Estimates, from a fitted model

Columns: ML-estimated band gap [eV]; ML-estimated volume per atom V₀ [Å³]; ML-estimated Debye temperature [K]; ML-estimated modulus of rigidity [GPa]
P63mc Sn3AsS4Cl 1.72, 25, 210, 15
Li0.03K0.97SrCO3F 6.41, 15.9, 360, 23
CdGe3O4 2.52, 15.5, 300, 27
InSb2Te4Br 0.79, 32, 160, 15
SiTeO3 4.32, 15.0, 340, 29
TaTe4Ag3 1.65, 31, 130, 10
CsGe0.2C0.8O5 4.55, 17.6, 200, 9
BaNa3PCO7 5.86, 13.3, 380, 26
Mg2Ge0.7Si0.3 0.71, 22, 500, 47
CsSn2F7 4.77, 17.6, 220, 16
CuHg2Si0.1Al0.9S4 1.39, 21, 230, 24
Ba2Se3 1.81, 33, 180, 16
NdLiTe2 1.63, 30, 200, 20
CoSbAs 0.33, 17.6, 400, 80
CsCu2NbTe4 1.32, 32, 150, 11
Rb3Fe2Ag3Cl10 2.63, 27, 170, 7.9